Machine-learning estimates for materials that may not exist

According to ML-r2SCAN+rVV10, R-3m Sr3V2O8(0001) on R3m InSe(0001), fit 2 has an interface dipole of -0.37 eV. According to ML-r2SCAN+rVV10, a tetragonal FePt (001)/cubic Li₂Te (111) junction, coincidence cell 2 has an interface dipole of 2.02 eV. According to ML-r2SCAN+rVV10, a fcc Cu (111)/hexagonal CdS (0001)A junction has an interface dipole of 0.11 eV. At the ML-r2SCAN+rVV10 level, an orthorhombic Co₂Si (100)/HfO₂ (010) (Pbca) junction shows an interface dipole of -0.49 eV. According to ML-r2SCAN+rVV10, a trigonal SrGeTeO₆ (0001)/trigonal ZrS₂ (0001) junction has an interface dipole of -1.21 eV. At the ML-r2SCAN+rVV10 level, an orthorhombic GeSe (001)/orthorhombic GeS (100) junction shows an interface dipole of 0.03 eV. At the ML-r2SCAN+rVV10 level, Pm-3m KTaO3(110) on F-43m BeSe(111)A shows an interface dipole of -1.34 eV. At the ML-r2SCAN+rVV10 level, an orthorhombic SnS (100)/tetragonal SnO₂ (100) junction shows an interface dipole of -1.42 eV. At the ML-r2SCAN+rVV10 level, a TaN (101̄0) (P6̄2m)/cubic PbS (100) junction shows an interface dipole of 0.00 eV. According to ML-r2SCAN+rVV10, P4/nmm LaOCl(001) on P-1 Bi4O7(010) has an interface dipole of 0.35 eV. At the ML-r2SCAN+rVV10 level, a MAX-phase Ti₂AlN (0001)/cubic BaS (100) junction shows an interface dipole of 3.10 eV. At the ML-r2SCAN+rVV10 level, a cubic Ir (100)/hexagonal GaN (0001)B junction, coincidence cell 2 shows an interface dipole of 0.20 eV.